Estimates for ideal, clean interfaces

At the surrogate r²SCAN+rVV10 level, the Sr-terminated SrZrO3 (010)/Li (110) interface (remark: this method failed a lab check: a work of adhesion's change between two substrates) shows an interfacial work of separation of 0.92 J m⁻².